Machine-learning estimates for materials that may not exist (not simulated directly)

With ML-r²SCAN+rVV10, we obtain for amorphous Mo45Bi41Ga11Ca3 oxide (remark: a learned potential made the glass) an E of 45.7 GPa.
Calculations on Ca2 F8 Ga1 Tl1 in P2/m, no. 10 with ML-DFT-r2SCAN yield a hole eff. mass of 2.56 m0.
With ML-r²SCAN with HSE06 band edges, we obtain for CoAl on Ge(001) (remark: this method failed a lab check) an electron Schottky barrier of 0.53 eV.
With ML-HSE06, on the structure from r²SCAN+U, we obtain for O6 Se1 V2 in C2/m, no. 12 an optical dielectric constant of 5.22.
Calculations on the indium–scandium anti-site defect pair in C4 In1 Sc6 in Cmcm, no. 63 (charge: 0) with ML-DFT-r2SCAN yield a formation energy of a close antisite pair of 3.27 eV.
With ML-DFT-HSE06, we obtain for a Br-for-O substitution in O12 Sc2 W3 in Pbcn, no. 60 (remark: further charges may be stable) a (0/-) acceptor level above the valence band of 5.29 eV.
With ML-DFT-r2SCAN, we obtain for Hf3 O16 Sn5 in C2, no. 5 an optical dielectric constant of 4.20.
With ML-r²SCAN with HSE06 band edges, we obtain for a vacancy on the O sublattice in Al3 O6 Sc1 in Ibam, no. 72 (remark: further charges may be stable) a (0/-) acceptor level above the valence band of 5.72 eV.
With ML-RPBE, we obtain for the (112) surface of Er1 O4 Ta1 in P2₁/c, no. 14 an E_ad of Cl using RPBE of 0.41 eV.
With ML-DFT-r2SCAN, we obtain for B2 Mo1 W1 in Pmc2₁, no. 26 (remark: without LO-TO splitting) an ω_max(Γ) of 712 cm⁻¹.
With ML-r²SCAN+rVV10, we obtain for amorphous Al₃₃.₂La₆.₈O₆₀ (remark: a learned potential made the glass) an E of 126 GPa.
Calculations on the (01-13) surface of Ca1 Pt2 Sc1 Zn2 in P-3m1, no. 164 with ML-DFT-r2SCAN yield a workfunction of 3.51 eV.
Calculations on B16 Ni15 Sb1 in P4/mmm, no. 123 with ML-DFT-r2SCAN yield a B_0 of 233 GPa.
Calculations on amorphous Al39Si34Y27 oxynitride with 5% N with ML-r²SCAN+rVV10 (remark: a learned potential made the glass) yield a density of 3.52 g/cm³.
Calculations on B3 Th2 in I-43d, no. 220 with ML-DFT-r2SCAN yield a B_0 of 122 GPa.
Calculations on Sr2Mg4As3P in Cmc21 with an ML model of an optimally tuned hybrid with spin-orbit coupling yield an estimated band gap of 2.20 eV.
Calculations on Ru(0001) on TiO2-ended BaTiO3(001) (cubic perovskite structure) with ML-r²SCAN+rVV10 (remark: this method failed a lab check) yield a reversible work per unit area to separate the interface into two free surfaces of 2.10 J m⁻².
With ML-r²SCAN+rVV10 with HSE06 band edges, we obtain for the V(110)/Sr₂TiO₄(001) interface an electron Schottky barrier of -0.32 eV.
With ML-DFT-r2SCAN, we obtain for Al3 Ho2 Os1 in P6₃/mmc, no. 194 an intraband plasma frequency of 2.71 eV.
With ML-r²SCAN+rVV10, we obtain for Hg1 S4 Zn3 in I-42m, no. 121 a B_0 of 77 GPa.
With ML-DFT-r2SCAN, we obtain for Al1 Be2 in P6₃/mmc, no. 194 a formation energy from the elements of 0.09 eV/atom.
Calculations on N1 Ta1 V1 in P3m1, no. 156 with ML-DFT-r2SCAN yield a shear modulus G of 145 GPa.
With ML-DFT-r2SCAN, we obtain for Au1 Cu1 Ti2 in Pmma, no. 51 a formation energy from the elements of -0.29 eV/atom.
Calculations on the Rh(001)/MgF₂(100) interface with ML-r²SCAN+rVV10 with HSE06 band edges yield an electron Schottky barrier of 3.22 eV.